Values estimated by a neural network for possibly hypothetical materials:

ML-r2SCAN+rVV10 predicts that Nb<sub>2</sub>AsSe<sub>10</sub> (P2<sub>1</sub>2<sub>1</sub>2) has a predicted minimum direct band gap of 0.71 eV.
ML-r²SCAN predicts that CdMgRh<sub>2</sub>O<sub>5</sub> (cadmium magnesium rhodium oxide) (P2/m) has a predicted minimum direct band gap of 1.20 eV.
ML-r²SCAN gives Rb<sub>2</sub>NaAlH<sub>6</sub> (rubidium sodium aluminum hydride) (Fm-3m) a predicted minimum direct band gap of 3.36 eV.
ML-r2SCAN+U predicts that CaCoSnO<sub>4</sub> (calcium cobalt tin oxide) (Imma) has a predicted minimum direct band gap of 2.06 eV.
ML-r²SCAN predicts that NaB<sub>15</sub> (sodium boride) (I2<sub>1</sub>2<sub>1</sub>2<sub>1</sub>) has a predicted minimum direct band gap of 1.65 eV.
ML-HSE06 predicts that SrTm<sub>2</sub>O<sub>4</sub> (strontium thulium oxide) (Cmcm) (remark: 4f levels left out) has a predicted minimum direct band gap of 4.87 eV.
ML-HSE06 gives SrYCuS3 (Pnma) a predicted minimum direct band gap of 2.19 eV.
ML-r2SCAN+rVV10 gives SrTe<sub>2</sub> (strontium telluride) (Pa-3) a predicted minimum direct band gap of 1.93 eV.
ML-r2SCAN+rVV10 predicts that Sr<sub>3</sub>As<sub>2</sub> (strontium arsenide) (Ia-3) has a predicted minimum direct band gap of 1.45 eV.
ML-HSE06 gives GeSiTe<sub>3</sub> (P2<sub>1</sub>/c) a predicted minimum direct band gap of 1.55 eV.
ML-HSE06 gives Ag10Si4O13 (P-1) a predicted minimum direct band gap of 1.66 eV.
ML-r²SCAN predicts that Ga<sub>2</sub>SeO<sub>6</sub> (P4<sub>2</sub>/mnm) has a predicted minimum direct band gap of 1.22 eV.
ML-HSE06 gives Li<sub>6</sub>As<sub>2</sub>O<sub>7</sub> (C2/c) a predicted minimum direct band gap of 5.42 eV.
ML-HSE06 predicts that RbGaGe<sub>4</sub>Se<sub>8</sub>S<sub>2</sub> (I-4) has a predicted minimum direct band gap of 2.92 eV.
ML-r²SCAN predicts that CsKSeO<sub>4</sub> (P2<sub>1</sub>/m) has a predicted minimum direct band gap of 4.87 eV.
ML-r2SCAN+rVV10 predicts that Li<sub>3</sub>BiSe<sub>3</sub> (lithium bismuth selenide) (R3c) has a predicted minimum direct band gap of 2.27 eV.
ML-HSE06 gives Ac2ScAlO6 (Fm-3m) a predicted minimum direct band gap of 5.85 eV.
ML-r2SCAN+U predicts that KGaPaBr6 (P-31c) has a predicted minimum direct band gap of 1.69 eV.
ML-r2SCAN+U+rVV10 predicts that Pb<sub>2</sub>MgMoO<sub>6</sub> (lead magnesium molybdenum oxide) (P-1) has a predicted minimum direct band gap of 2.32 eV.
ML-HSE06 predicts that CaAlTaO<sub>5</sub> (calcium aluminum tantalum oxide) (P2<sub>1</sub>/c) has a predicted minimum direct band gap of 5.65 eV.
ML-r2SCAN+rVV10 gives C<sub>18</sub>H<sub>18</sub>IBOS (P-1) a predicted minimum direct band gap of 2.72 eV.
ML-HSE06 gives Tl<sub>5</sub>Cd<sub>3</sub>Re<sub>2</sub>Se<sub>4</sub>Br<sub>15</sub> (P2<sub>1</sub>/m) a predicted minimum direct band gap of 2.14 eV.
ML-r2SCAN+U gives ordered Mn<sub>3</sub>HgMo<sub>1.5</sub>W<sub>0.5</sub>O<sub>8</sub> (P-1) a predicted minimum direct band gap of 1.15 eV.
ML-HSE06 predicts that Al<sub>2</sub>TeS<sub>2</sub> (I4<sub>1</sub>md) has a predicted minimum direct band gap of 3.66 eV.
ML-HSE06 gives Li<sub>2</sub>FeO<sub>4</sub> (lithium iron oxide) (Fd-3m) a predicted minimum direct band gap of 2.69 eV.
ML-HSE06 gives BaSrCaBr6 (P21) a predicted minimum direct band gap of 5.87 eV.
ML-r²SCAN gives LiSbMoO<sub>6</sub> (Cm) a predicted minimum direct band gap of 2.49 eV.
ML-r2SCAN+U gives LaUO<sub>3</sub> (lanthanum uranium oxide) (P1) a predicted minimum direct band gap of 1.01 eV.
ML-HSE06 gives Sr<sub>2</sub>LaCu<sub>2</sub>InO<sub>7</sub> (Ima2) a predicted minimum direct band gap of 2.96 eV.
ML-HSE06 gives Ge<sub>2</sub>V<sub>3</sub>O<sub>8</sub> (C2/m) a predicted minimum direct band gap of 1.71 eV.
ML-vdW-DF-cx predicts that RhSeI (R3m) has a predicted minimum direct band gap of 0.96 eV.
ML-r²SCAN predicts that PbZr(BO3)2 (R3) has a predicted minimum direct band gap of 4.63 eV.